Surrogate-model predictions

ML-estimated HSE06 gives Mn replacing an Al atom paired with an O atom occupying an Al site in corundum (Al2O3) (remark: shallow levels aren't counted) a ε(-4/-5) referenced to the valence band edge of 7.19 eV.
ML-predicted HSE06 gives the Li_In-Na_In pair in bixbyite In2O3 in Ia-3 (remark: shallow levels aren't counted) a location of ε(+1/0) above the valence band edge of 0.43 eV.
ML-HSE06 predicts that the Ag-on-Hf substitution adjacent to an interstitial F atom in m-HfO2 (remark: shallow levels aren't counted) has a -2/-4 level, VBM-referenced of 2.54 eV.
estimated HSE06 predicts that a zinc atom occupying a silicon site next to interstitial carbon in zinc-blende SiGe (an ordered alloy) (remark: shallow levels aren't counted) has a ε(-1/-2) above the valence band maximum of 0.81 eV.
surrogate HSE06 predicts that a complex of a C atom at an interstitial site and interstitial Fe in α-Ge (remark: shallow levels aren't counted) has a ε(+1/0) − E_V of 0.18 eV.
ML-predicted HSE06 predicts that Na on Zn's site next to Se on O's site in wurtzite ZnO in P63mc (remark: shallow levels aren't counted) has a ε(+1/0) above the valence band maximum of 0.86 eV.
estimated HSE06 predicts that Mn on the Ga sublattice paired with a single Mo atom replacing Ga at nearest-neighbour distance in β-Ga2O3 (remark: shallow levels aren't counted) has a transition level above valence band (+1/0) of 2.51 eV.
surrogate HSE06 gives a nearest-neighbor pair of magnesium in place of one gallium atom and substitutional arsenic on the phosphorus sublattice in zinc-blende GaP (remark: shallow levels aren't counted) a E(0/-1) − E_VBM of 0.13 eV.
surrogate HSE06 predicts that a vacancy on the Ga sublattice paired with Mg at a site normally held by Ga at nearest-neighbour distance in wurtzite GaN (remark: shallow levels aren't counted) has a position of the -3/-4 level above the VBM of 2.92 eV.
ML-DFT-HSE06 gives a defect pair of a C vacancy and a vanadium interstitial in diamond (C) (remark: shallow levels aren't counted) a transition level above valence band (-1/-2) of 4.95 eV.
ML-predicted HSE06 gives a single As atom replacing Si and substitutional La on the Si site side by side in silicon (remark: shallow levels aren't counted) a transition level above valence band (+1/0) of 0.35 eV.
ML-predicted HSE06 predicts that Nb on the B sublattice and an interstitial H atom side by side in cubic BN (remark: shallow levels aren't counted) has a ε(+1/0) above the valence band maximum of 4 eV.
ML-predicted HSE06 predicts that Au on C's site next to interstitial F in 4H-SiC (remark: shallow levels aren't counted) has a transition level above valence band (+1/0) of 0.92 eV.
estimated HSE06 gives the nearest-neighbour configuration of Hf at a site normally held by In and substitutional Mo on the Ga site in CuAu-I ordered InGaAs2 in P-4m2 (an ordered alloy) (remark: shallow levels aren't counted) a +2/+1 charge-state transition energy above the VBM of 0.24 eV.
ML-predicted HSE06 gives Mg on Si's site next to Sc on Si's site in zircon-type ZrSiO4 (remark: shallow levels aren't counted) a +1/0 ionization level above the VBM of 0.51 eV.
ML-estimated HSE06 hybrid DFT gives interstitial Fe next to interstitial vanadium (V, which isn't a vacancy) in α-quartz SiO2 in P3221 (remark: shallow levels aren't counted) an E(+/0) - E$_{VBM}$ of 5.5 eV.
ML-estimated HSE06 gives a single Li atom replacing In with the Mg-on-Zn substitution as its nearest neighbour in InGaZnO4 in P2/m (an ordered alloy) (remark: shallow levels aren't counted) a ε(0/-1) referenced to the valence band edge of 0.72 eV.
ML-estimated HSE06 predicts that Ba on Zr's site next to interstitial Cu in monoclinic ZrO2 (remark: shallow levels aren't counted) has a +2/+1 level relative to the VBM of 1.14 eV.
ML-HSE06 predicts that a complex of a B_Si substitution and a Sb_Hf substitution in hafnon, HfSiO4 (remark: shallow levels aren't counted) has a -2/-3 level, VBM-referenced of 6.83 eV.
ML-predicted HSE06 gives a hydrogen interstitial beside lithium substituting for titanium in anatase TiO2 (remark: shallow levels aren't counted) a +1/0 ionization level above the VBM of 1.21 eV.
estimated HSE06 predicts that the As_Hf-Sr_Hf pair in Hf0.5Zr0.5O2 in hafnia's polar orthorhombic form, with Hf and Zr in alternate (001) planes (remark: shallow levels aren't counted) has a -3/-5 level relative to the VBM of 5.08 eV.
ML-predicted HSE06 predicts that the Mg_Ca-Sr_Ca complex in fluorite CaF2 (remark: shallow levels aren't counted) has a 0/-1 charge-state transition energy above the VBM of 9.26 eV.
ML-estimated HSE06 predicts that an extra, interstitial Fe atom next to an extra, interstitial O atom in bixbyite Sc2O3 (remark: shallow levels aren't counted) has a ε(-1/-2) referenced to the valence band edge of 4.65 eV.